Approximate values: calculated results with some random noise added.

The approximate HSE06 hybrid DFT value of the E$_{bind}$ for neutral pair from neutral constituents (energy released on pairing) for the P–vacancy pair in germanium (Ge) is 1.0 eV.
System: a pair made of substitutional La on the Hf site and substitutional Al on the Hf site in ordered Hf$_{0.5}$Zr$_{0.5}$O$_{2}$ (Pc, an ordered alloy); functional: approximate HSE06 hybrid DFT; metastable trap depth E$_{c}$ − E$_{t}$ (-/2-): 3.91 eV.
This section concerns W migration by the vacancy mechanism in Al (Fm-3m, fcc, on Al's site, paired with a vacancy of Al), whose maximum E$_{saddle}$ among steps that move the dopant in approximate r2SCAN meta-GGA is 3.51 eV.
For the ΔE (main interface site → interfacial interstitial site) of S_Ge or S_Si at the Si$_{0.5}$Ge$_{0.5}$/Ge(001) heterointerface (1.55×10¹⁴ per cm²) (remark: the alloy is an ordered stand-in), approximate HSE06 hybrid DFT yields about -0.2 eV.
If you need the energy of segregation per defect for a Σ13(134) boundary in molybdenum decorated with oxygen at interstitial void 2, approximate r2SCAN (VASP, on a learned potential's structure, mesh ang: 32) gives about -2.4 eV.
For the lowest calculated energy vs. the NN pair (charge -2, separation 5.68 Å) of a pair made of B at a substitutional site and Al at a substitutional site in germanium (Ge), approximate r2SCAN meta-GGA yields about -0.01 eV.
Approximate r2SCAN meta-GGA predicts the maximum E$_{saddle}$ among steps that move the dopant for V$_{Se}$-mediated S$_{Se}$ diffusion in tungsten(IV) selenide (WSe$_{2}$) (P6$_{3}$/mmc, bulk 2H, neutral) to be 2.98 eV.
For a system consisting of a pair made of substitutional W on the Hf site and substitutional Ga on the Hf site in ordered Hf$_{0.5}$Zr$_{0.5}$O$_{2}$ (Pc, an ordered alloy) (remark: a level of Ga_Hf–W_Hf may be missing), the approximate HSE06 hybrid DFT E$_{bind}$ for Ga$_{Hf}^{-}$ + W$_{Hf}^{0}$ ⇌ (Ga$_{Hf}$–W$_{Hf}$)$^{-}$ (energy released on pairing) is about 0.0 eV.
In the case of the Cu interstitial at the interface between Ge and the Si(001) substrate (0.84×10¹⁴ per cm²) (remark: another sort of site lies lower), the energy of segregation from the silicon interior to the interface from approximate r2SCAN meta-GGA is 0.1 eV.
